| crystal | space group | functional | remark | result |
|---|---|---|---|---|
| ZnAs2F8 | C2/c | ML-HSE06 | - | E_form -2.19 eV per atom |
| CuAu(101) coating on orthorhombic perovskite-structured LaScO3(100) | - | ML-r2SCAN+rVV10 with HSE06 band edges | - | n-type Schottky barrier height 2.77 eV |
| RbK2RhH6 | P-3m1 | ML-HSE06 | - | estimated energy gap 4.41 eV |
| WSe2 monolayer supported on Cu(110) | - | ML-r2SCAN+rVV10 with HSE06 band edges | this method failed a lab check | n-type Schottky barrier height 0.63 eV |